Estimated by a model fitted to DFT

| formula | symmetry | case | theory | result |
|---|---|---|---|---|
| cubic BN | - | interstitial Lu [+3] | ML-predicted r2SCAN | migration enthalpy 2.91 eV |
| zinc-blende ZnSe | - | Co_i, q = 0 | ML-r2SCAN | diffusion barrier 0.27 eV |
| NiSi | - | vacancy-mediated K_Si (V_Si partner), orthorhombic | surrogate r2SCAN | hopping barrier for long-range diffusion 2.14 eV |
| garnet Y3Al5O12 | - | interstitial Ca atoms in the +2 charge state | surrogate r2SCAN | migration barrier 0.88 eV |
| HfZrO4 | - | Cu_i^-1, ordered ferroelectric | surrogate r2SCAN | migration barrier 1.18 eV |
| BAs | - | interstitial Be atoms with charge +2, zinc-blende | estimated r2SCAN | migration barrier 1.03 eV |
| Y2O3 | Ia-3 | S atom at an interstitial site carrying total charge +2, bixbyite | estimated r2SCAN | migration barrier 1.56 eV |
| 4H-SiC | - | interstitial Mn atom, q = +2 | surrogate HSE06 | kinetic barrier to long-range diffusion 2.89 eV |
| GeO2 | P42/mnm | -5 state of Fe_Ge–V_Ge pair, rutile | ML-predicted r2SCAN | long-range migration barrier 2.4 eV |
| CaF2 | Fm-3m | +1 state of K interstitial, fluorite-type | ML-predicted HSE06 | migration barrier 2.16 eV |
| Sc2O3 | Ia-3 | interstitial Sr diffusion, bixbyite, charge +2 | estimated HSE06 | long-range migration barrier 2 eV |
| rock-salt MgO | - | Cl interstitial [+1] | surrogate r2SCAN | diffusion barrier 1.6 eV |